Predictions of a model fitted to DFT for possibly hypothetical materials (not calculations):

When amorphous gallium-germanium-tellurium-selenium (40 at.% Ga, 21 at.% Ge, 15 at.% Te and 24 at.% Se) is calculated with an ML model of a learned potential, the density is 4.87 g/cm³.

We ran ML-r2SCAN on orthorhombic GaBa₃AsP₂ [Cmce, no. 64] and found that its shear modulus is 20.3 GPa.

When Ca2SnO4 [P63/m] is calculated with ML-DD-r2SCANH with spin-orbit coupling, the estimated band gap is 5.93 eV.

When monolayer Sb2Te3 on Hf(0001) is calculated with ML-r2SCAN+rVV10, the unrelaxed work of separation is 3.56 J/m².

We ran an ML model of a learned potential on amorphous Si41Al41Sc18 oxide and found that its density is 2.71 g/cm³.

We ran ML-r2SCAN+U on tetragonal MnNi₅Li₂O₈ [P4₁22, no. 91] and found that its bulk modulus is 173 GPa.

We ran ML-r2SCAN with hybrid band edges on an amorphous B₀.₉La₀.₁O₁.₅/GaN stack (remark: a learned potential made the glass; this method failed a lab check) and found that its electron barrier is 4.25 eV.

When the largely disordered Sc₃Sb–amorphous HfO₂ interface is calculated with ML-r2SCAN (remark: a learned potential made the glass), the unrelaxed work of separation is 3.81 J/m².